Estimates, from a fitted model

For each compound: ML-estimated energy gap [eV]; ML-estimated average atomic volume [Å³]; ML-estimated highest optical mode frequency [cm^-1]; ML-estimated melting point T_m [kelvins]
K4PbBr6, 3.8 35 146 790
RbCdPSe4, 2.5 30 436 900
Cu2LaInTe5, 0.50 28 188 1200
Cd0.95Al0.05O, 2.7 13.2 427 1600
CdGaAsSe (R3m), 1.4 25 253 1300
Ga1.85Cu0.05Se2.95, 2.0 25 282 1300
GdCoO3, 1.3 10.5 669 2000
Mo0.19Sn0.81S2, 1.6 22 387 1000
Pr2Sn2Se7, 0.9 26 223 1300
EuAs2BiO8, 3.1 13.6 913 1400
Li2ZnGe2O6, 5.0 11.5 862 1400
Ca2CoAg2(SeO)2, 1.6 17.0 473 1500
WS0.54Se1.46, 1.7 19.6 405 1600
RbBaF3, 9.9 22 288 1300
Rb2Si, 0.80 41 296 780
CaCr2Te7Sb2, 0.27 29 230 1100